Surrogate-model predictions

zinc-blende gallium arsenide [F-43m], v_Ga-P_As complex by ML-predicted HSE06 (remark: shallow levels aren't counted) -> (3-/2-) defect level above the top of the valence band 0.86 eV
α-Al2O3 [R-3c], Be on Al's site next to Sn on Al's site by ML-HSE06 (remark: shallow levels aren't counted) -> (2-/0) defect level above the top of the valence band 6.26 eV
wurtzite gallium nitride [P6_3mc], F_i-S_N complex by ML-predicted HSE06 (remark: shallow levels aren't counted) -> (0/2+) defect level above the top of the valence band 0.26 eV
diamond cubic silicon [Fd-3m], P_Si-C_Si complex by ML-predicted HSE06 (remark: shallow levels aren't counted) -> (-/0) defect level above the top of the valence band 0.89 eV